# ML estimates for real and hypothetical materials (not first-principles results)

Compound  Symmetry  System  Method  Remark  Result
HfZrAu intermetallic  P4/mmm, no. 123  -  ML-r2SCAN  -  unscreened plasma frequency 3.44 eV
bismuth tin iridium oxide BiSnIrO6  P-31c, no. 163  v_O^{×}, O-rich  ML-r2SCAN  -  formation enthalpy 2.69 eV
indium sulfide InS2  Cc, no. 9  (33-1) surface, from the bulk band edges  ML-HSE06  -  VBM depth below vacuum 6.47 eV
Li2ZnTe2  P2/c  -  ML-r2SCAN+rVV10  -  formation energy per atom -0.86 eV per atom
a-Al58K14As24Sb4  -  -  ML-r2SCAN+rVV10  a learned potential made the glass  mass density 3.24 g/cm³
Y2HfO5  C2/c  (100) surface  ML-r2SCAN+U  -  VBM depth below vacuum 5.66 eV
rhodium nitride Rh3N  P4/nmm, no. 129  (102) surface  ML-PBEsol  -  work function φ 5.00 eV
interface of barium titanate with BaxSr1−xZrO3 (x = 0.5), (001) orientation, at the in-plane lattice constant of BaHf0.25Sn0.75O3  -  -  an ML model of a dielectric-dependent hybrid + SOC  this method failed a lab check  valence-band offset (BaTiO3 minus Ba0.5Sr0.5ZrO3) 0.80 eV